Estimated by a model fitted to DFT

crystal; method; remark; work of separation W_sep [J/m^2]
Fddd SrN6(113) with an Im-3m Na(110) overlayer; estimated r2SCAN+rVV10; this method failed a lab check: work of separation; 0.38
Fm-3m GeTe(110) with a R-3m Ba3Nb2O8(0001) overlayer; estimated r2SCAN+rVV10; -; 0.34
Fm-3m Co(110) with a Pnma Co2Si(100) overlayer; estimated r2SCAN+rVV10; -; 5.01
I4/mmm NbGa3(001) on I41/amd Mo2N(101); estimated r2SCAN+rVV10; -; 3.99
Ag(111) on In2O3(01−12) (corundum structure); estimated r2SCAN+rVV10; this method failed a lab check: a work of adhesion's change between two substrates; 1.3
R-3m Ba2NF(10-14) with a Fm-3m ScS(100) overlayer; estimated r2SCAN+rVV10; this method failed a lab check: work of separation; 0.87
Ta(110)/MoO2(100) (tugarinovite structure) stack; estimated r2SCAN+rVV10; this method has passed no lab check, and failed one on pairs that react; 3.45
Fm-3m NbN(100) with a P42/mnm RuO2(100) overlayer; estimated r2SCAN+rVV10; -; 3.15